{"formula": "1L-TiS3/1T-TaSe2", "xc": "ML-r2SCAN+rVV10", "unrelaxed work of separation [J/m²]": 0.30}
{"formula": "cubic PbSe (100)/cubic CaSe (100) heterojunction", "xc": "ML-r2SCAN+rVV10 with HSE06 band edges", "valence offset (film less substrate) [eV]": 1.10}
{"formula": "CaCu3B2", "sg": "P6/mmm", "xc": "ML-r²SCAN", "estimated band gap [eV]": 0.00}
{"formula": "triclinic Ba2Br3F13", "sg": "P-1, no. 2", "case": "(11-2) slab", "xc": "ML-r²SCAN", "ionization potential [eV]": 7.77}
{"formula": "CdTe (001) covered by PtTe2", "xc": "ML-r2SCAN with HSE06 band edges", "remark": "this method failed a lab check", "electron barrier [eV]": 0.76}
{"formula": "monoclinic Ca2ScNbO6", "sg": "C2/m, no. 12", "xc": "ML-r²SCAN", "electronic permittivity": 4.53}
{"formula": "orthorhombic HfSn4GeS8", "sg": "Pnma, no. 62", "case": "neutral sulfur-site vacancy (VS), S-rich limit", "xc": "ML-r2SCAN+rVV10", "formation energy [eV]": 1.87}
{"formula": "rhombohedral Ba8CuAu3", "sg": "R-3m, no. 166", "xc": "ML-r²SCAN", "resistivity at 300 K [μΩ cm]": 57}